Estimates for ideal, clean interfaces

| crystal | method | remark | work of separation [J/m²] |
|---|---|---|---|
| cubic Pt (111) grown on cubic Ca₃PN (110) | estimated r2SCAN+rVV10 | this method failed a lab check: work of separation | 1.76 |
| orthorhombic LiC (101) grown on rhombohedral CaCO₃ (10-14) | estimated r2SCAN+rVV10 | - | 0.63 |
| P63/mmc Ru(0001) on Fm-3m Co2MnSn(100) | estimated r2SCAN+rVV10 | - | 4.66 |
| tetragonal Ba₂PbO₄ (001) grown on cubic BeS (100) | estimated r2SCAN+rVV10 | - | 1.69 |
| P6/mmm AlB2(0001) on Fm-3m CaF2(111) | estimated r2SCAN+rVV10 | this method failed a lab check: work of separation | 0.4 |
| orthorhombic PdSi (111) grown on rhombohedral RbDyO₂ (10-11) | estimated r2SCAN+rVV10 | this method failed a lab check: work of separation | 1.57 |
| cubic Pd₃Sn (111) grown on tetragonal YSi₂ (001) | estimated r2SCAN+rVV10 | - | 2.71 |
| rhombohedral RbLuS₂ (10-14) grown on tetragonal MgTa₂O₆ (101) | estimated r2SCAN+rVV10 | - | 0.95 |
| Cmcm ScGe(001) on P63/mmc ZrNi3(10-11) | estimated r2SCAN+rVV10 | - | 3.57 |
| cubic RhSi (111) grown on GaSe (0001) (P6₃/mmc) | estimated r2SCAN+rVV10 | this method failed a lab check: work of separation | 1.27 |
| tetragonal PdHg (110) grown on cubic ZnS (110) | estimated r2SCAN+rVV10 | this method failed a lab check: work of separation | 0.69 |
| P21/c Pd7Se2(10-1) on Cmc21 K2Se3(010) | estimated r2SCAN+rVV10 | this method failed a lab check: work of separation | 1.34 |
| tetragonal TaP (103) grown on hexagonal ZnO (10-10) | estimated r2SCAN+rVV10 | this method failed a lab check: work of separation | 1.53 |
| cubic Nb₃Pt (100) grown on rhombohedral CaCN₂ (01-12) | estimated r2SCAN+rVV10 | this method failed a lab check: work of separation | 1.28 |
| cubic ZrRu (100) grown on tetragonal FePt (101) | estimated r2SCAN+rVV10 | - | 4.39 |
| P213 RhSi(100) on P-3m1 PtSe2(0001) | estimated r2SCAN+rVV10 | - | 0.97 |
| cubic YPt₂ (111) grown on trigonal HfS₂ (0001) | estimated r2SCAN+rVV10 | this method failed a lab check: work of separation | 1.45 |
| tetragonal Bi₂O₂Te (103) grown on rhombohedral RbDyO₂ (10-14) | estimated r2SCAN+rVV10 | - | 0.8 |
| P6/mmm YCu5(0001) on P-3m1 Ag2BaS2(10-11) | estimated r2SCAN+rVV10 | this method failed a lab check: work of separation | 1.31 |
| hexagonal Nb₄AlC₃ (0001) grown on cubic ScPt₃ (110) | estimated r2SCAN+rVV10 | - | 5.33 |
| F-43m TiPtGe(100) on Fm-3m NaBr(100) | estimated r2SCAN+rVV10 | - | 0.8 |
| cubic ScAl₃ (111) grown on orthorhombic Ca₃VN₃ (010) | estimated r2SCAN+rVV10 | this method failed a lab check: work of separation | 1.34 |
| cubic Cu (110) grown on orthorhombic CaSO₄ (100) | estimated r2SCAN+rVV10 | this method failed a lab check: work of separation | 0.56 |
| cubic ThTe (110) grown on cubic RuSi (110) | estimated r2SCAN+rVV10 | this method failed a lab check: work of separation | 2.53 |
| cubic ZrCoBi (110) grown on cubic La₂Zr₂O₇ (110) | estimated r2SCAN+rVV10 | - | 1.1 |
| cubic TiRe (110) grown on orthorhombic In₄Te₃ (010) | estimated r2SCAN+rVV10 | this method failed a lab check: work of separation | 1.55 |
| cubic RhSi (111) grown on hexagonal Pt₂Si₃ (0001) | estimated r2SCAN+rVV10 | - | 3.76 |
| hexagonal Zn (0001) grown on tetragonal ZnSnSb₂ (110) | estimated r2SCAN+rVV10 | this method failed a lab check: work of separation | 0.87 |
| P63/mmc Zr(0001) on Im-3m K(110) | estimated r2SCAN+rVV10 | - | 0.94 |
| cubic LuIr₂ (100) grown on cubic PrPt₂ (100) | estimated r2SCAN+rVV10 | - | 4.79 |
| hexagonal YB₂ (11-20) grown on orthorhombic Ta₃S₂ (010) | estimated r2SCAN+rVV10 | - | 1.47 |
| cubic PrHg (110) grown on cubic Gd₂O₃ (110) | estimated r2SCAN+rVV10 | this method failed a lab check: work of separation | 1.76 |